Estimates for ideal, clean interfaces

| formula | functional | remark | result |
|---|---|---|---|
| Hf (0001) on BaO-ended BaSnO3 (001) | surrogate r²SCAN+rVV10 | this method failed a lab check: a work of adhesion's change between two substrates | separation work 1.38 J m-2 |
| TiSi2 (010) [Cmcm] on top of BaS3 (001) | surrogate r²SCAN+rVV10 | this method failed a lab check: work of separation | ideal work of separation (W_sep) 2.35 J m-2 |
| F-43m ScNiSb(110) on R-3m KPrO2(10-14) | surrogate r²SCAN+rVV10 | - | ideal work of separation (W_sep) 0.77 J m-2 |
| Fm-3m Cu(110) on R-3m NaN3(01-12) | surrogate r²SCAN+rVV10 | this method failed a lab check: work of separation | ideal work of separation (W_sep) 0.65 J m-2 |
| NbPd3 (001) on top of La2TiO5 (100) | surrogate r²SCAN+rVV10 | this method failed a lab check: work of separation | ideal work of separation (W_sep) 2.56 J m-2 |
| P63/mmc Os(0001) on Im-3m Nb(111) | surrogate r²SCAN+rVV10 | - | ideal work of separation (W_sep) 4.8 J m-2 |
| Si2CN4 (100) on top of TiCoSb (110) | surrogate r²SCAN+rVV10 | - | ideal work of separation (W_sep) 1.62 J m-2 |
| Os (0001) on TiAl-ended Ti3AlC (111) | surrogate r²SCAN+rVV10 | this method has passed no lab check, and failed one on pairs that react | separation work 5.76 J m-2 |
| monoclinic Ga2O3 (100) on top of Na4OI2 (001) | surrogate r²SCAN+rVV10 | - | ideal work of separation (W_sep) 0.3 J m-2 |
| Al (111) on top of RbLaS2 (0001) | surrogate r²SCAN+rVV10 | this method failed a lab check: work of separation | ideal work of separation (W_sep) 0.23 J m-2 |
| AlGaAs2 (001) [zincblende (100)] on top of orthorhombic SrZrO3 (010) | surrogate r²SCAN+rVV10 | - | ideal work of separation (W_sep) 1.4 J m-2 |
| I4/mcm Ta2Ni(110) on Fm-3m Li2O(111) | surrogate r²SCAN+rVV10 | this method failed a lab check: work of separation | ideal work of separation (W_sep) 1.61 J m-2 |
| Nb3Ge (110) on top of YIr2 (110) | surrogate r²SCAN+rVV10 | - | ideal work of separation (W_sep) 6.29 J m-2 |
| SrCuAs (10-10) on top of Ca2PI (10-14) | surrogate r²SCAN+rVV10 | - | ideal work of separation (W_sep) 1 J m-2 |
| Th (100) on top of TaSi2 (10-10) | surrogate r²SCAN+rVV10 | - | ideal work of separation (W_sep) 3.18 J m-2 |
| Ag (100) on top of NiGe (001) | surrogate r²SCAN+rVV10 | - | ideal work of separation (W_sep) 2.06 J m-2 |
| SnO (001) on top of InS (100) | surrogate r²SCAN+rVV10 | - | ideal work of separation (W_sep) 0.25 J m-2 |
| TaB (001) on top of ScGe (111) | surrogate r²SCAN+rVV10 | - | ideal work of separation (W_sep) 3.35 J m-2 |
| NbGe2 (10-10) on top of trigonal SiO2 (01-11) | surrogate r²SCAN+rVV10 | this method failed a lab check: work of separation | ideal work of separation (W_sep) 1.63 J m-2 |
| P213 FeSi(110) on F-43m TaRuSb(110) | surrogate r²SCAN+rVV10 | - | ideal work of separation (W_sep) 4.36 J m-2 |
| InS (100) on top of Ba3Nb2O8 (01-12) | surrogate r²SCAN+rVV10 | - | ideal work of separation (W_sep) 0.51 J m-2 |
| Pt (110) on top of PtSn (10-11) | surrogate r²SCAN+rVV10 | - | ideal work of separation (W_sep) 3.5 J m-2 |
| Sr3V2O8 (01-12) on top of cubic GaN (110) | surrogate r²SCAN+rVV10 | - | ideal work of separation (W_sep) 1.28 J m-2 |
| K (111) on top of Sr2NBr (0001) | surrogate r²SCAN+rVV10 | this method failed a lab check: work of separation | ideal work of separation (W_sep) 0.43 J m-2 |